These notes report only estimates from a machine-learned model of what the named methods would give, not calculations or measurements. Some random noise has been added.

Applied to the 1NN complex of P substituting for Si with Bi substituting for Si in SiO2 (P3221) (remark: all defects neutral), estimated HSE06 gives the binding energy as about 3.66 eV.
The estimated r2SCAN+rVV10 functional places the relaxed separation work for Mo(110) on HfO2(111) (baddeleyite structure) with H impurities at 6.2e14 cm⁻² where the two meet (remark: this method failed a lab check: a work of adhesion's change between two substrates) at 1.37 J/m2.
Our estimated r2SCAN+rVV10 estimate of the separation energy per unit area (after relaxation, impurity kept on the side that minimizes the energy) for W(110) bonded to HfC(001) (rock salt structure) with 0.25 ML of N in between (remark: this method has passed no lab check, and failed one on pairs that react) is 3.31 J/m2.
Turning to an overlayer of TiN(001) on FeB-type HfSi(111) with 1/3 ML of Cr at the buried interface (remark: this method has passed no lab check, and failed one on pairs that react), the estimated r2SCAN+rVV10 impurity-modified work of separation amounts to 2.5 J/m².
Using estimated r2SCAN, we find that the relaxed work of adhesion for CaO(110) (rock salt structure) coated with Cd(0001), with F at 0.87 monolayer coverage at the boundary (remark: not checked against measurements) is about 2.3 J/m².
Entry for the interface between Zn(0001) and MoSi2(110) (molybdenum disilicide structure) containing 5.7 atoms/nm² of Cr (remark: not checked against measurements): estimated r2SCAN relaxed film-substrate work of separation = 2.7 J/m2.
Our estimated r2SCAN estimate of the interfacial segregation energy for the amorphous Ho2Si2O7/Si(001) heterointerface hosting one Cr atom in an interstitial position (remark: an idealized interface; a learned potential made the glass) is -1.9 eV.
The estimated HSE06 result for the pair binding energy (energy of the isolated neutral defects minus that of the neutral pair) of a complex of the Bi-on-Ge substitution and the Sc interstitial at nearest-neighbour separation in SiGe is 0.5 eV.
Evaluating the segregation energy per atom (most stable interface position minus a position inside the semiconductor) for an extra Au atom between lattice sites at the plane of contact between Er (hcp) and Si(001) (remark: an idealized interface) with estimated r2SCAN gives -4.50 eV.
Next is an interstitial Ag atom at the interface that Ge(111) forms with TiCu2Al (relaxed from COD 1541231) (remark: an idealized interface), where estimated r2SCAN puts the dopant segregation energy at about -2.0 eV.
The estimated r2SCAN value of the best-site segregation energy (interface minus semiconductor interior) for the H interstitial at the plane of contact between Ni2B (relaxed from COD 1511265) and Si(111) (remark: an idealized interface) is -1.2 eV.
Going by estimated r2SCAN+rVV10, the relaxed interfacial work of separation for the W(110)-on-ZrO2(110) (polar orthorhombic hafnia structure) interface carrying N at a dose of 1.0e15 cm^-2 (remark: this method failed a lab check: a work of adhesion's change between two substrates) should be 1.4 J/m².
The estimated r2SCAN number for the segregation energy (dopant energy at the best interface site minus that inside the semiconductor) of the LaGe/Si(111) interface with an extra N atom between lattice sites (remark: an idealized interface) is -2.3 eV.
